Surrogate-model predictions

Q: What does ML-predicted r2SCAN+rVV10 give for trigonal Ti2O (01-11) on top of orthorhombic Cu3Al (100)?
A: The separation work is 3.1 J/m2.

Task: estimate the ML-predicted r2SCAN+rVV10 result for P63mc ZnO(10-10) on Pca21 HfO2(100).
Answer: separation work 1.8 J/m2

Q: What does ML-predicted r2SCAN+rVV10 give for cubic BaSnO3 (100) on top of cubic GaP (110)?
A: The separation work is 1.2 J/m2.

Task: estimate the ML-predicted r2SCAN+rVV10 result for tetragonal TiSb2 (112) on top of tetragonal Sr3SiO5 (110) (remark: this method failed a lab check: work of separation).
Answer: separation work 1.3 J/m2

Q: What does ML-predicted r2SCAN+rVV10 give for Cmmm Nb5B6(010) on Pbca HfO2(010) (remark: this method failed a lab check: work of separation)?
A: The separation work is 2.9 J/m2.

Q: What does ML-predicted r2SCAN+rVV10 give for cubic Ag (111) on top of TiSi2 (010) [Cmcm]?
A: The separation work is 2.3 J/m2.

Task: estimate the ML-predicted r2SCAN+rVV10 result for tetragonal CoSn2 (101) on top of orthorhombic Pd3S (001).
Answer: separation work 2.4 J/m2

Q: What does ML-predicted r2SCAN+rVV10 give for hexagonal AuSn (10-10) on top of TiO2 (100) [P42/mnm] (remark: this method failed a lab check: work of separation)?
A: The separation work is 0.5 J/m2.

Q: What does ML-predicted r2SCAN+rVV10 give for Ti(0001) on Si3N4(0001) (β-silicon nitride structure) (remark: this method failed its lab check)?
A: The ideal work of separation (W_sep) is 4.5 J/m2.

Task: estimate the ML-predicted r2SCAN+rVV10 result for monoclinic Pt3Si (110) on top of rhombohedral Ga2O3 (01-12) (remark: this method failed a lab check: work of separation).
Answer: separation work 2.1 J/m2

Q: What does ML-predicted r2SCAN+rVV10 give for orthorhombic Ag2SO4 (011) on top of cubic Cu3TaSe4 (110)?
A: The separation work is 0.9 J/m2.

Q: What does ML-predicted r2SCAN+rVV10 give for a Ga (010)/Mo-terminated Mo3Si (110) (A15 type) stack (remark: this method has passed no lab check, and failed one on pairs that react)?
A: The ideal work of separation (W_sep) is 4.3 J/m2.

Q: What does ML-predicted r2SCAN+rVV10 give for Pm-3m NdHg(100) on P63/mmc TiSe(10-10)?
A: The separation work is 1.7 J/m2.

Q: What does ML-predicted r2SCAN+rVV10 give for rhombohedral Al2O3 (0001) on top of hexagonal CaIn2P2 (0001)?
A: The separation work is 1.1 J/m2.

Q: What does ML-predicted r2SCAN+rVV10 give for Pnma PtSi(100) on Fm-3m SrS(100) (remark: this method failed a lab check: work of separation)?
A: The separation work is 0.9 J/m2.

Task: estimate the ML-predicted r2SCAN+rVV10 result for rhombohedral AgScO2 (01-12) on top of orthorhombic SrZnO2 (101).
Answer: separation work 1.3 J/m2

Q: What does ML-predicted r2SCAN+rVV10 give for hexagonal YSi2 (10-10) on top of hexagonal WSe2 (0001) (remark: this method failed a lab check: work of separation)?
A: The separation work is 0.3 J/m2.

Q: What does ML-predicted r2SCAN+rVV10 give for hexagonal Hf (0001) on top of tetragonal GeO2 (110) (remark: this method failed a lab check: work of separation)?
A: The separation work is 3.4 J/m2.

Task: estimate the ML-predicted r2SCAN+rVV10 result for Cmc21 ZrGeTe4(010) on P-3m1 Mg3Sb2(0001).
Answer: separation work 0.4 J/m2

Task: estimate the ML-predicted r2SCAN+rVV10 result for tetragonal Ni2B (101) on top of orthorhombic NiSi (011).
Answer: separation work 4.3 J/m2

Task: estimate the ML-predicted r2SCAN+rVV10 result for orthorhombic CaSnO3 (001) on top of hexagonal MoS2 (0001).
Answer: separation work 0.4 J/m2

Task: estimate the ML-predicted r2SCAN+rVV10 result for a CuPd (110)/WO3 (001) (monoclinic tungsten trioxide type) stack (remark: this method failed a lab check: a work of adhesion's change between two substrates).
Answer: ideal work of separation (W_sep) 0.7 J/m2

Q: What does ML-predicted r2SCAN+rVV10 give for TiSi2 (111) [Fddd] on top of hexagonal Lu (0001)?
A: The separation work is 3.2 J/m2.

Q: What does ML-predicted r2SCAN+rVV10 give for R3m Sb2TeSe2(0001) on Fm-3m Tl2PtCl6(111)?
A: The separation work is 0.4 J/m2.